Estimates, from a fitted model

ML-estimated heat conductivity [W/(cm K)]
Ti0.6Hf0.4B2 = 0.97
Sr3Nb4F26 = 0.0133
BaHfSe3 = 0.0087
Sn0.824Si0.206Te = 0.0095
In2GaAgTe5 = 0.0082
KCrCl4 = 0.0138
Pb0.9Ag0.1S = 0.0057
Cd2Si (#225) = 0.105
Ho2Te5 = 0.231
FeSbTe3 = 0.0126
Dy6MnTe2 = 0.0128
Hf0.2Zr0.8Si2 = 0.257
AuBiS2 = 0.0075
Hf3O3P4 = 0.060
Zr5TiC6 = 0.295
CaBa2Sb2 (#164) = 0.0123
Zr0.73Ti0.27CoSb (F-43m) = 0.119
MgSnAs2 = 0.056
Ag0.5Na0.5GaS2 = 0.0134
Sb4Si3O12 = 0.0357
ordered Na0.5Rb0.5I = 0.0095
SrAl2CoAs2O8 = 0.0200
In2Fe3I6Br6 = 0.0076
HoMnO = 0.0464